Estimates, from a fitted model

In what follows, the ML-estimated electron affinity of RbZnC₃O₃N₃ is taken as 0.8 eV.